Surrogate-model predictions

Formula	Functional	Remark	Work of separation [J/m²]
TaRu (111) on a HfW<sub>2</sub> (100) substrate	ML-r²SCAN+rVV10	-	5.55
ZrGe<sub>2</sub> (021) on a PdCoO<sub>2</sub> (0001) substrate	ML-r²SCAN+rVV10	-	4.17
ScAlN<sub>2</sub> (100) [wurtzite (11-20)] on a Si<sub>2</sub>N<sub>2</sub>O (010) substrate	ML-r²SCAN+rVV10	-	1.91
LuPd (110) on a cubic CdSe (110) substrate	ML-r²SCAN+rVV10	this method failed a lab check: work of separation	1.67
Be (0001) on a TmTl (111) substrate	ML-r²SCAN+rVV10	-	2.2
TaS<sub>2</sub> (0001) on a Cu<sub>2</sub>SnTe<sub>3</sub> (101) substrate	ML-r²SCAN+rVV10	-	0.68
CdF<sub>2</sub> (110) on an Au<sub>2</sub>O<sub>3</sub> (110) substrate	ML-r²SCAN+rVV10	-	1.65
HoMg (100) on a RbAlF<sub>4</sub> (100) substrate	ML-r²SCAN+rVV10	this method failed a lab check: work of separation	1.03
RuO<sub>2</sub> (100) on a cubic CsPbBr<sub>3</sub> (110) substrate	ML-r²SCAN+rVV10	this method failed a lab check: work of separation	0.55
Pm-3m Ti3AlN(110) on Pnma Pt2Ge3(100)	ML-r²SCAN+rVV10	-	4.55
interface between Pb (001) and PbWO<sub>4</sub> (001)	ML-r²SCAN+rVV10	this method failed a lab check: a work of adhesion's change between two substrates	0.42
ThRh<sub>3</sub> (111) on a HoHg (110) substrate	ML-r²SCAN+rVV10	-	3.12
TiSb<sub>2</sub> (101) on a K<sub>2</sub>S (110) substrate	ML-r²SCAN+rVV10	this method failed a lab check: work of separation	0.76
interface between Rh (001) and V-terminated SrVO<sub>3</sub> (001)	ML-r²SCAN+rVV10	this method has passed no lab check, and failed one on pairs that react	2.16
Y<sub>2</sub>C<sub>3</sub> (100) on a Po (100) substrate	ML-r²SCAN+rVV10	-	1.75
LiPd (0001) on a KDyS<sub>2</sub> (10-14) substrate	ML-r²SCAN+rVV10	this method failed a lab check: work of separation	1.35